Estimated by a model fitted to DFT

Tl(0001) deposited on O-ended PtCoO₂(011̄1) by ML-estimated r2SCAN+rVV10 (remark: this method has passed no lab check, and failed one on pairs that react) => work of separation W_sep 1.64 J m⁻²
Al(001) deposited on β-silicon nitride-structured Si₃N₄(0001) by ML-estimated r2SCAN+rVV10 (remark: this method failed its lab check) => work of separation W_sep 1.62 J m⁻²
I41/amd YSi2(001) on I41/amd HfSiO4(100) by ML-estimated r2SCAN+rVV10 (remark: this method failed a lab check: work of separation) => work of separation W_sep 0.7 J m⁻²
fcc Pt(111)/cubic LaNi₂(110) interface by ML-estimated r2SCAN+rVV10 => work of separation W_sep 4.17 J m⁻²
L12 VIr₃(110)/cubic CsBr(110) interface by ML-estimated r2SCAN+rVV10 (remark: this method failed a lab check: work of separation) => work of separation W_sep 0.68 J m⁻²
tetragonal CuGaSe₂(101)/cubic CsAu(110) interface by ML-estimated r2SCAN+rVV10 => work of separation W_sep 0.64 J m⁻²
Cu₃Au(111) deposited on TiAl-ended Ti₃AlN(111) by ML-estimated r2SCAN+rVV10 (remark: this method has passed no lab check, and failed one on pairs that react) => work of separation W_sep 3.56 J m⁻²
cubic LaS(100)/orthorhombic Si₂N₂O(010) interface by ML-estimated r2SCAN+rVV10 (remark: this method failed a lab check: work of separation) => work of separation W_sep 1.9 J m⁻²
orthorhombic AlGaN₂(010) [wurtzite (10-10)]/L-Mg₂NF(101) interface by ML-estimated r2SCAN+rVV10 => work of separation W_sep 1.38 J m⁻²
P6/mmm TaB2(10-12) on P-6m2 GaSe(0001) by ML-estimated r2SCAN+rVV10 (remark: this method failed a lab check: work of separation) => work of separation W_sep 0.85 J m⁻²
antifluorite K₂Te(111)/orthorhombic BaCu₂Se₂(001) interface by ML-estimated r2SCAN+rVV10 => work of separation W_sep 0.6 J m⁻²
cubic HoTl(110)/tetragonal BaNb₄O₆(100) interface by ML-estimated r2SCAN+rVV10 => work of separation W_sep 2.56 J m⁻²
rutile IrO₂(100)/cubic AlP(110) interface by ML-estimated r2SCAN+rVV10 (remark: this method failed a lab check: work of separation) => work of separation W_sep 2.6 J m⁻²
hexagonal Ti₂InN(0001)/trigonal CaCd₂P₂(0001) interface by ML-estimated r2SCAN+rVV10 (remark: this method failed a lab check: work of separation) => work of separation W_sep 2.4 J m⁻²
bcc K(110)/tetragonal Sn(110) interface by ML-estimated r2SCAN+rVV10 => work of separation W_sep 0.95 J m⁻²
Na(110) deposited on SrF₂(110) by ML-estimated r2SCAN+rVV10 (remark: this method failed a lab check: a work of adhesion's change between two substrates) => work of separation W_sep 0.46 J m⁻²
cubic SrPd₂(100)/stannite Ag₂ZnSnS₄(001) interface by ML-estimated r2SCAN+rVV10 (remark: this method failed a lab check: work of separation) => work of separation W_sep 2.01 J m⁻²
tetragonal Co₂B(101)/monoclinic Nb₂Se(100) interface by ML-estimated r2SCAN+rVV10 => work of separation W_sep 3.12 J m⁻²
P42/mnm RuO2(110) on P63/mmc Li3P(10-10) by ML-estimated r2SCAN+rVV10 (remark: this method failed a lab check: work of separation) => work of separation W_sep 1.73 J m⁻²
spinel MgSc₂S₄(100)/tetragonal TlAlF₄(001) interface by ML-estimated r2SCAN+rVV10 => work of separation W_sep 0.25 J m⁻²
Fm-3m Li3Sb(111) on R-3m RbTbS2(10-14) by ML-estimated r2SCAN+rVV10 => work of separation W_sep 0.75 J m⁻²
hexagonal ZrB₂(0001)/α-MoB(001) interface by ML-estimated r2SCAN+rVV10 => work of separation W_sep 5.15 J m⁻²
rhombohedral BiI₃(011̄2)/monoclinic In₆S₇(100) interface by ML-estimated r2SCAN+rVV10 => work of separation W_sep 0.46 J m⁻²
cubic DyH₂(110)/orthorhombic Ag₃Sn(100) interface by ML-estimated r2SCAN+rVV10 => work of separation W_sep 1.42 J m⁻²